ScFeSm₃S₇ (P6₃) | ML-r2SCAN meta-GGA (remark: 4f moments left out) | logarithmic volume derivative of the magnetic moment: 0.08
Ru₂RhTa₃ (Cmmm) | ML-r2SCAN meta-GGA | logarithmic volume derivative of the magnetic moment: 5.30
Ce2Cu2Pt (Immm) | ML-r2SCAN meta-GGA | logarithmic volume derivative of the magnetic moment: 1.05
PtIrW₂ (Pmm2) | ML-r2SCAN meta-GGA | logarithmic volume derivative of the magnetic moment: 5.44
Mn₂Sr₃Ba₂ (C2/m) | ML-r2SCAN meta-GGA | logarithmic volume derivative of the magnetic moment: 0.24
Ti2CoB2 (Cmmm) | ML-r2SCAN meta-GGA | logarithmic volume derivative of the magnetic moment: 1.80
CrSc₂B₂ (P4/mbm) | ML-r2SCAN meta-GGA | logarithmic volume derivative of the magnetic moment: 1.01
Tl₉V₇As₇Pb₂O₁₀ (P4/nmm) | ML-r2SCAN meta-GGA | logarithmic volume derivative of the magnetic moment: 1.00
TiMn₂Ge (Fmm2) | ML-r2SCAN meta-GGA | logarithmic volume derivative of the magnetic moment: 1.47
Al₂Mg₃V (P4/mmm) | ML-r2SCAN meta-GGA | logarithmic volume derivative of the magnetic moment: 1.01
Al₅Cu (R3̄c) | ML-r2SCAN meta-GGA | logarithmic volume derivative of the magnetic moment: 2.92
Rh₂IrCoZn₆Sr (Pmm2) | ML-r2SCAN meta-GGA | logarithmic volume derivative of the magnetic moment: 1.09
GdNiSn (Pnma) | ML-r2SCAN meta-GGA | logarithmic volume derivative of the magnetic moment: 0.04
MnCe₁₂N₃ (P4/m) | ML-r2SCAN meta-GGA | logarithmic volume derivative of the magnetic moment: 1.67
TiMnNi₂O₆ (R3) | ML-r2SCAN+U | logarithmic volume derivative of the magnetic moment: 0.39
PbHg₂Ni₃Cl₁₀F₅ (P1̄) | ML-r2SCAN+U | logarithmic volume derivative of the magnetic moment: 0.09
Co₃Sr₄B₅ (P1̄) | ML-r2SCAN meta-GGA | logarithmic volume derivative of the magnetic moment: 2.45
InIrFeNb (F4̄3m) | ML-r2SCAN meta-GGA | logarithmic volume derivative of the magnetic moment: 1.18
CaLa2Ir (P63/mmc) | ML-r2SCAN meta-GGA | logarithmic volume derivative of the magnetic moment: -0.23
FeYLaCaO₆ (Pc) | ML-r2SCAN+U | logarithmic volume derivative of the magnetic moment: 0.22
NiAlTe₂ (Pna2₁) | ML-r2SCAN+rVV10 | logarithmic volume derivative of the magnetic moment: 1.51
NiSi₂P₃ (Imm2) | ML-r2SCAN meta-GGA | logarithmic volume derivative of the magnetic moment: 1.77
VTiSb4 (P-6m2) | ML-r2SCAN+rVV10 | logarithmic volume derivative of the magnetic moment: 3.38